Machine-learning estimates, not calculations

surrogate r2SCAN+rVV10 predicts that a film of hexagonal Ti2InN(0001) on cubic BaNbO3(100) has an ideal work of separation (W_sep) of 2.72 J m-2.

surrogate r2SCAN+rVV10 predicts that a film of cubic LaCd(111) on high-temperature BaGeO3(001) (remark: this method failed a lab check: work of separation) has an ideal work of separation (W_sep) of 1.16 J m-2.

surrogate r2SCAN+rVV10 gives a film of hexagonal LaZn5(10-10) on rhombohedral Ni3Se2(10-11) an ideal work of separation (W_sep) of 2.03 J m-2.

surrogate r2SCAN+rVV10 predicts that a film of cubic Rb2S(110) on tetragonal CaMoO4(001) has an ideal work of separation (W_sep) of 0.48 J m-2.

surrogate r2SCAN+rVV10 gives a film of C49 HfGe2(010) on cubic ThN(111) an ideal work of separation (W_sep) of 3.39 J m-2.

surrogate r2SCAN+rVV10 gives P4/mmm FePt(001) on P21/c Co2Al9(001) an ideal work of separation (W_sep) of 4.91 J m-2.

surrogate r2SCAN+rVV10 gives Fm-3m YP(100) on Fm-3m NaCl(100) (remark: this method failed a lab check: work of separation) an ideal work of separation (W_sep) of 0.79 J m-2.

surrogate r2SCAN+rVV10 gives the Nb(110)/WSi2(101) (molybdenum disilicide type) interface (remark: this method has passed no lab check, and failed one on pairs that react) a separation work of 4.19 J m-2.